ML estimates for known or invented materials (not first-principles results).

melt-quenched amorphous Ni₀.₈₂K₀.₁₁Mo₀.₀₇ / ML-DFT-r2SCAN (remark: a learned potential made the glass) / formation energy 0.23 eV per atom
amorphous Sb26As4Se70 / ML-r2SCAN+rVV10 (remark: a learned potential made the glass) / formation energy -0.09 eV per atom
glassy Ta₀.₅₉Na₀.₄₁O₁.₆₈ / ML-r2SCAN+rVV10 (remark: a learned potential made the glass) / formation energy -2.82 eV per atom
melt-quenched amorphous Al₀.₆₉P₀.₃₁ (density 2.150 g/cm³) / ML-r2SCAN+rVV10 (remark: a learned potential made the glass) / formation energy -0.24 eV per atom
glassy AlSiOxNy (Al:Si = 60:40, O:N = 59:41) / ML-r2SCAN+rVV10 (remark: a learned potential made the glass) / formation energy -2.28 eV per atom
amorphous Al79Ta15Hf6 oxide / ML-r2SCAN+rVV10 (remark: a learned potential made the glass) / formation energy -3.22 eV per atom
glassy YLaOxNy (Y:La = 88:12, O:N = 93:7) / ML-r2SCAN+rVV10 (remark: a learned potential made the glass) / formation energy -3.61 eV per atom
glassy Al₀.₀₉Ga₀.₀₈Te₀.₈₃ / ML-r2SCAN+rVV10 (remark: a learned potential made the glass) / formation energy -0.07 eV per atom
melt-quenched amorphous Co₀.₆₅Zr₀.₁₈Fe₀.₁₇ / ML-DFT-r2SCAN (remark: a learned potential made the glass) / formation energy -0.03 eV per atom
amorphous Ni56Nb28La8Bi8 oxide / ML-r2SCAN+rVV10 (remark: a learned potential made the glass) / formation energy -2.30 eV per atom
glassy P₀.₅₅Ti₀.₂₉Zr₀.₁₆O₂.₂₇₅ / ML-r2SCAN+rVV10 (remark: a learned potential made the glass) / formation energy -2.85 eV per atom
glassy Si₀.₆Ca₀.₂₉Hf₀.₁₁O₁.₇₁ / ML-r2SCAN+rVV10 (remark: a learned potential made the glass) / formation energy -3.20 eV per atom
glassy GeSiOxNy (Ge:Si = 63:37, O:N = 63:37) / ML-r2SCAN+rVV10 (remark: a learned potential made the glass) / formation energy -1.53 eV per atom
glassy Sn₀.₇₂Ge₀.₂W₀.₀₈O₂.₀₈ / ML-r2SCAN+rVV10 (remark: a learned potential made the glass) / formation energy -1.75 eV per atom
glassy As₀.₃₃Te₀.₃₆Se₀.₃₁ / ML-r2SCAN+rVV10 (remark: a learned potential made the glass) / formation energy 0.05 eV per atom
glassy NbAlLaGeOxNy (Nb:Al:La:Ge = 58:18:16:8, O:N = 50:50) / ML-r2SCAN+rVV10 (remark: a learned potential made the glass) / formation energy -2.13 eV per atom